Estimated by a model fitted to DFT

{"compound": "tetragonal ThOSe (001)/SiC (110) [F-43m] interface", "method": "ML-predicted r2SCAN+rVV10", "interfacial work of separation [J/m^2]": 0.45}
{"compound": "Sn(100) on NaCl(001) (rock salt structure)", "method": "ML-predicted r2SCAN+rVV10", "remark": "this method failed a lab check: a work of adhesion's change between two substrates", "interfacial work of separation [J/m^2]": 0.28}
{"compound": "hexagonal NbSe2 (0001)/rhombohedral NaTmS2 (10-14) interface", "method": "ML-predicted r2SCAN+rVV10", "remark": "this method failed a lab check: work of separation", "interfacial work of separation [J/m^2]": 0.38}
{"compound": "Pm-3m BaMoO3(100) on I4/mmm Sr3Ti2O7(001)", "method": "ML-predicted r2SCAN+rVV10", "remark": "this method failed a lab check: work of separation", "interfacial work of separation [J/m^2]": 2.88}
{"compound": "CrB-type TaB (001)/orthorhombic CsPbBr3 (010) interface", "method": "ML-predicted r2SCAN+rVV10", "remark": "this method failed a lab check: work of separation", "interfacial work of separation [J/m^2]": 1.52}
{"compound": "hexagonal Nb3S4 (10-10)/tetragonal AlInAs2 (100) [zincblende (110)] interface", "method": "ML-predicted r2SCAN+rVV10", "remark": "this method failed a lab check: work of separation", "interfacial work of separation [J/m^2]": 1.07}
{"compound": "tetragonal HfH2 (101)/tetragonal Cu2WS4 (001) interface", "method": "ML-predicted r2SCAN+rVV10", "remark": "this method failed a lab check: work of separation", "interfacial work of separation [J/m^2]": 0.78}
{"compound": "interface between CoAl (110) and Sr-terminated orthorhombic perovskite-structured SrZrO3 (010)", "method": "ML-predicted r2SCAN+rVV10", "remark": "this method failed a lab check: a work of adhesion's change between two substrates", "interfacial work of separation [J/m^2]": 0.96}
{"compound": "TiSi2 (010) [Cmcm]/monoclinic InTaO4 (110) interface", "method": "ML-predicted r2SCAN+rVV10", "remark": "this method failed a lab check: work of separation", "interfacial work of separation [J/m^2]": 2.09}
{"compound": "trigonal ZrTe2 (0001)/cubic GaAs (111)A interface", "method": "ML-predicted r2SCAN+rVV10", "remark": "this method failed a lab check: work of separation", "interfacial work of separation [J/m^2]": 0.5}
{"compound": "hexagonal Hf5Si3 (10-10)/trigonal Ta2C (0001) interface", "method": "ML-predicted r2SCAN+rVV10", "interfacial work of separation [J/m^2]": 4.86}
{"compound": "D88 Ti5Si3 (10-10)/hexagonal NiAs (10-10) interface", "method": "ML-predicted r2SCAN+rVV10", "interfacial work of separation [J/m^2]": 3.57}
{"compound": "hexagonal Ti2AlC (0001)/tetragonal AgAlSe2 (103) interface", "method": "ML-predicted r2SCAN+rVV10", "remark": "this method failed a lab check: work of separation", "interfacial work of separation [J/m^2]": 2.9}
{"compound": "cubic GaAs (100)/cubic Cu3NbS4 (100) interface", "method": "ML-predicted r2SCAN+rVV10", "interfacial work of separation [J/m^2]": 1.04}
{"compound": "orthorhombic BaZnOS (110)/hexagonal CdS (10-10) interface", "method": "ML-predicted r2SCAN+rVV10", "interfacial work of separation [J/m^2]": 0.94}
{"compound": "orthorhombic V3B4 (001)/orthorhombic Pd2B (110) interface", "method": "ML-predicted r2SCAN+rVV10", "interfacial work of separation [J/m^2]": 3.55}